# Approximate values from a learned model for known or invented materials

- a-Si-Zn-O (cation ratio Si:Zn = 53:47): ML-r²SCAN (remark: a learned potential made the glass) ε(0) 7.1
- a-Al-B-Si-O (cation ratio Al:B:Si = 64:26:10): ML-r²SCAN (remark: a learned potential made the glass) ε(0) 6.6
- a-(Zr$_{0.54}$Si$_{0.32}$Ti$_{0.14}$)O$_{2}$: ML-r²SCAN (remark: a learned potential made the glass) ε(0) 15
- a-Ta-Nb-Hf-O (cation ratio Ta:Nb:Hf = 43:30:27): ML-r²SCAN (remark: a learned potential made the glass) ε(0) 19
- a-P-Ti-Hf-O (cation ratio P:Ti:Hf = 43:39:18): ML-r²SCAN (remark: a learned potential made the glass) ε(0) 12
- amorphous Ga77Ge23 oxide: ML-r²SCAN (remark: a learned potential made the glass) ε(0) 11
- amorphous silicon-carbon-oxygen-hydrogen (10 at.% Si, 27 at.% C, 13 at.% O and 50 at.% H, mass density 1.895 g cm⁻³): ML-r²SCAN (remark: a learned potential made the glass) ε(0) 4.2
- amorphous Si26Ge50Te24: ML-r²SCAN (remark: a learned potential made the glass) ε(0) 20
- a-(Al$_{0.61}$Bi$_{0.39}$)$_{2}$O$_{3}$: ML-r²SCAN (remark: a learned potential made the glass) ε(0) 15
- a-Si-B-La-O (cation ratio Si:B:La = 60:25:15): ML-r²SCAN (remark: a learned potential made the glass) ε(0) 6.2
- a-(Ge$_{0.84}$Zr$_{0.16}$)O$_{2}$: ML-r²SCAN (remark: a learned potential made the glass) ε(0) 7.4
- a-Al-Nb-Hf-Ti-O (cation ratio Al:Nb:Hf:Ti = 34:29:23:14): ML-r²SCAN (remark: a learned potential made the glass) ε(0) 17
- amorphous Hf64Si31B5 oxide: ML-r²SCAN (remark: a learned potential made the glass) ε(0) 12
- amorphous gallium-indium-germanium-selenium (37 at.% Ga, 2 at.% In, 9 at.% Ge and 52 at.% Se): ML-r²SCAN (remark: a learned potential made the glass) ε(0) 14
- a-(Al$_{0.55}$Sc$_{0.29}$B$_{0.16}$)$_{2}$O$_{3}$: ML-r²SCAN (remark: a learned potential made the glass) ε(0) 11
- a-(B$_{0.53}$Y$_{0.41}$Al$_{0.06}$)$_{2}$O$_{3}$: ML-r²SCAN (remark: a learned potential made the glass) ε(0) 10
- amorphous Ca/Al-doped SiO$_{2}$ (18 cation % Ca and 6 cation % Al): ML-r²SCAN (remark: a learned potential made the glass) ε(0) 5.6
- tungsten-gallium-arsenic-antimony metallic glass (69 at.% W, 8 at.% Ga, 8 at.% As and 15 at.% Sb): ML-r²SCAN (remark: a learned potential made the glass) ε(0) 19
- a-B-Ti-O (cation ratio B:Ti = 64:36): ML-r²SCAN (remark: a learned potential made the glass) ε(0) 9
- a-Si-Al-Y-O (cation ratio Si:Al:Y = 69:21:10): ML-r²SCAN (remark: a learned potential made the glass) ε(0) 5.5
- a-Ta-La-Y-Zr-O (cation ratio Ta:La:Y:Zr = 28:24:24:24): ML-r²SCAN (remark: a learned potential made the glass) ε(0) 22
- a-Si-Ti-In-O (cation ratio Si:Ti:In = 44:42:14): ML-r²SCAN (remark: a learned potential made the glass) ε(0) 11
- amorphous Hf53Ge30Al17 oxide: ML-r²SCAN (remark: a learned potential made the glass) ε(0) 13
- a-B-Al-Mg-O (cation ratio B:Al:Mg = 48:37:15): ML-r²SCAN (remark: a learned potential made the glass) ε(0) 6.1
- a-Te-W-Nb-O (cation ratio Te:W:Nb = 47:47:6): ML-r²SCAN (remark: a learned potential made the glass) ε(0) 20
- a-Ti$_{28.3}$Li$_{16.6}$O$_{35.8}$N$_{19.3}$: ML-r²SCAN (remark: a learned potential made the glass) ε(0) 26
- a-Si$_{31.5}$Zr$_{6.5}$O$_{34.1}$N$_{27.9}$: ML-r²SCAN (remark: a learned potential made the glass) ε(0) 8
- amorphous P71Si19Ge10 oxide: ML-r²SCAN (remark: a learned potential made the glass) ε(0) 5.0
- amorphous La91W9 oxide: ML-r²SCAN (remark: a learned potential made the glass) ε(0) 26
- amorphous tantalum-silicon-nitrogen-oxygen (28 at.% Ta, 17 at.% Si, 35 at.% N and 20 at.% O, mass density 2.786 g cm⁻³): ML-r²SCAN (remark: a learned potential made the glass) ε(0) 15
- a-Si-K-Ge-O (cation ratio Si:K:Ge = 70:17:13): ML-r²SCAN (remark: a learned potential made the glass) ε(0) 5.1
- a-La-Hf-Zr-Si-O (cation ratio La:Hf:Zr:Si = 39:34:20:7): ML-r²SCAN (remark: a learned potential made the glass) ε(0) 21